interface of Mg₀.₂₅Zn₀.₇₅Se with Ga₀.₆₈₇₅In₀.₃₁₂₅P, coherently strained to (110)-oriented Ge / ML-HSE06+SOC (remark: this method failed a lab check) / hole barrier from the first layer into the second: -0.68 eV
Mg₂TiGeN₄ in Pmn2₁ / ML-DFT-r2SCAN / shear modulus: 73 GPa
amorphous Ga25Ta10Ti40Se25 / ML-r2SCAN with HSE06's shift (remark: a learned potential made the glass; this method failed a lab check) / estimated Tauc gap: 2.54 eV
intermetallic Ag₂Au₇Al₃ in P2/m / ML-DFT-r2SCAN / formation energy: -0.19 eV/atom
ZrTi₂C₂ (zirconium titanium carbide) in P2/c / ML-DFT-r2SCAN / bulk modulus: 175 GPa
Sc₂Te₃ (scandium telluride) in P-31c, vanadium atom occupying a Te lattice site / ML-r2SCAN+rVV10 with HSE06 band edges (remark: further charges may be stable) / transition level above valence band (+1/0): 0.29 eV
WIr₃ on an AlGaN₂ (10-10) substrate / ML-r2SCAN with HSE06 band edges (remark: this method failed a lab check) / electron barrier: 2.11 eV
BaFeSeS in Pccn, neutral Se vacancy, Se-rich / ML-DFT-r2SCAN / formation energy: 3.73 eV
intermetallic Y₅Cu₂ in C2/c, (1 0 0) surface plane / ML-DFT-r2SCAN / work function: 2.92 eV
RuAl (110) deposited on LaInO₃ (100) / ML-r2SCAN+rVV10 with HSE06 band edges / electron barrier: 1.30 eV
AgPb₁₅Te₂₄ (silver lead telluride) in P1 / ML-DFT-r2SCAN / resistivity at 300 K: 205 μΩ cm
non-crystalline BLaSiON (29.5 at.% B, 13.2 at.% La, 2.7 at.% Si, 25.1 at.% O and 29.5 at.% N) / ML-DFT-r2SCAN (remark: a learned potential made the glass) / static dielectric constant: 12.6
Rb2C2O4 in Pbam / ML-DFT-r2SCAN / formation energy: -1.66 eV/atom
Ca2RhNi in Amm2 / ML-DFT-r2SCAN / estimated band gap: 0.00 eV
intermetallic NiBi₆Pd₈Au in Pm / ML-DFT-r2SCAN / formation energy: -0.20 eV/atom
interface of β-Ga₀.₅Al₁.₅O₃ with β-AlGa₀.₅In₀.₅O₃, coherently strained to (−201)-oriented β-Ga₂O₃ / an ML model of a dielectric-dependent hybrid+SOC (remark: this method failed a lab check) / electron barrier from the first layer into the second: -0.93 eV